Machine-learning estimates, not calculations

- Pt2Si3(0001) on top of V3Sb(111): surrogate r2SCAN+rVV10 work per unit area to separate the interface into two free surfaces 4.1 J m⁻²
- ZrAl3(001) on top of Zr5Ge3(10-10): surrogate r2SCAN+rVV10 work per unit area to separate the interface into two free surfaces 3.4 J m⁻²
- Na2Te(110) on top of KSmS2(10-14): surrogate r2SCAN+rVV10 work per unit area to separate the interface into two free surfaces 0.4 J m⁻²
- W5Si3(101) on top of CdAs2(110): surrogate r2SCAN+rVV10 (remark: this method failed a lab check: work of separation) work per unit area to separate the interface into two free surfaces 1.8 J m⁻²
- V6Si5(110) on top of SmRh(111): surrogate r2SCAN+rVV10 work per unit area to separate the interface into two free surfaces 3.7 J m⁻²
- Im-3m Li(100) on Pm-3m LaZn(110): surrogate r2SCAN+rVV10 work per unit area to separate the interface into two free surfaces 1.1 J m⁻²
- SrZnF4(001) on top of BiFeO3(11-20): surrogate r2SCAN+rVV10 work per unit area to separate the interface into two free surfaces 0.9 J m⁻²
- ScSb(100) on top of Y3Ge4(001): surrogate r2SCAN+rVV10 work per unit area to separate the interface into two free surfaces 1.2 J m⁻²
- ZrB2(10-11) on top of LaZn(111): surrogate r2SCAN+rVV10 work per unit area to separate the interface into two free surfaces 2.9 J m⁻²
- TaN(10-10) (P-6m2) on top of FeF2(001): surrogate r2SCAN+rVV10 (remark: this method failed a lab check: work of separation) work per unit area to separate the interface into two free surfaces 1.2 J m⁻²
- LaCrO3(100) on top of GdScO3(001): surrogate r2SCAN+rVV10 work per unit area to separate the interface into two free surfaces 3.1 J m⁻²
- Fe2B(101) on top of Ir2Si(001): surrogate r2SCAN+rVV10 work per unit area to separate the interface into two free surfaces 4.1 J m⁻²
- F-43m ScAuSn(110) on F-43m GaAs(110): surrogate r2SCAN+rVV10 work per unit area to separate the interface into two free surfaces 1.4 J m⁻²
- Ge(111) on top of SrMg2Sb2(0001): surrogate r2SCAN+rVV10 work per unit area to separate the interface into two free surfaces 1.1 J m⁻²
- Sc2O3(110) on top of SiO2(100) (P4_12_12): surrogate r2SCAN+rVV10 work per unit area to separate the interface into two free surfaces 2.6 J m⁻²
- Ni3S2(10-11) on top of YB2(10-10): surrogate r2SCAN+rVV10 work per unit area to separate the interface into two free surfaces 3.1 J m⁻²
- HfW2(111) on top of Li2Te(110): surrogate r2SCAN+rVV10 (remark: this method failed a lab check: work of separation) work per unit area to separate the interface into two free surfaces 1.4 J m⁻²
- film of Sr(001) on Ni2B(101): surrogate r2SCAN+rVV10 (remark: this method has passed no lab check, and failed one on pairs that react) reversible work per unit area to separate the interface into two free surfaces 2.3 J m⁻²
- TaB2(10-11) on top of Nb4N5(100): surrogate r2SCAN+rVV10 work per unit area to separate the interface into two free surfaces 2 J m⁻²
- Pna21 ZnSiN2(010) on Pmc21 AlGaN2(100) [wurtzite (11-20)]: surrogate r2SCAN+rVV10 work per unit area to separate the interface into two free surfaces 4.8 J m⁻²
- SrMg(110) on top of Ni3Se2(10-11): surrogate r2SCAN+rVV10 work per unit area to separate the interface into two free surfaces 1.7 J m⁻²
- Pnma SrZnO2(100) on I41/amd TiO2(101): surrogate r2SCAN+rVV10 work per unit area to separate the interface into two free surfaces 0.8 J m⁻²
- NbRu(111) on top of FePd(101): surrogate r2SCAN+rVV10 work per unit area to separate the interface into two free surfaces 3.9 J m⁻²
- TiSe2(0001) on top of Rb2PtS2(011): surrogate r2SCAN+rVV10 (remark: this method failed a lab check: work of separation) work per unit area to separate the interface into two free surfaces 0.5 J m⁻²